Machine-learning estimates, not calculations

According to surrogate r2SCAN+rVV10, R-3m RbTmS2(10-14) on Pnma GeSe(100) has a work of separation of 0.6 J/m².

At the surrogate r2SCAN+rVV10 level, a BAs(111)B [F-43m]/BaZnOS(110) [Cmcm] junction shows a work of separation of 2.12 J/m².

At the surrogate r2SCAN+rVV10 level, a TbZn(100) [Pm-3m]/ZnS(100) [F-43m] junction (remark: this method failed a lab check: work of separation) shows a work of separation of 2.81 J/m².

At the surrogate r2SCAN+rVV10 level, Mg(0001) in contact with HfC(001) (remark: this method has passed no lab check, and failed one on pairs that react) shows a work of separation of 1.53 J/m².

According to surrogate r2SCAN+rVV10, R-3m Ba3P2O8(0001) on P63mc BeO(0001)A has a work of separation of 1.68 J/m².

At the surrogate r2SCAN+rVV10 level, a Ba3SnO(110) [Pm-3m]/Pt(100) [Fm-3m] junction shows a work of separation of 1.98 J/m².

According to surrogate r2SCAN+rVV10, a HoRh(111) [Pm-3m]/ZrC(100) [Fm-3m] junction has a work of separation of 2.76 J/m².

According to surrogate r2SCAN+rVV10, a Cu(110) [Fm-3m]/YNiBi(110) [F-43m] junction (remark: this method failed a lab check: work of separation) has a work of separation of 2.44 J/m².

At the surrogate r2SCAN+rVV10 level, a Ti3SiC2(0001) [P63/mmc]/HfB12(111) [Fm-3m] junction shows a work of separation of 8.48 J/m².

At the surrogate r2SCAN+rVV10 level, a ZrAl3(001) [I4/mmm]/ScAl3(100) [Pm-3m] junction shows a work of separation of 3.35 J/m².

At the surrogate r2SCAN+rVV10 level, Al(001) in contact with PtSi(111) (remark: this method has passed no lab check, and failed one on pairs that react) shows a work of separation of 2.57 J/m².

According to surrogate r2SCAN+rVV10, NiAl(110) in contact with Mo2N(101) (remark: this method has passed no lab check, and failed one on pairs that react) has a work of separation of 2.99 J/m².

At the surrogate r2SCAN+rVV10 level, a MnGa(001) [P4/mmm]/Ni3C(10-14) [R-3c] junction shows a work of separation of 4.29 J/m².

According to surrogate r2SCAN+rVV10, a HoRh(110) [Pm-3m]/TiRu(100) [Pm-3m] junction has a work of separation of 3.74 J/m².

According to surrogate r2SCAN+rVV10, an YSe(100) [Fm-3m]/NdSe(100) [Fm-3m] junction has a work of separation of 1.35 J/m².

According to surrogate r2SCAN+rVV10, Ca(001) on WSi-ended W5Si3(110) (W5Si3 structure) (remark: this method has passed no lab check, and failed one on pairs that react) has a work of separation of 2.5 J/m².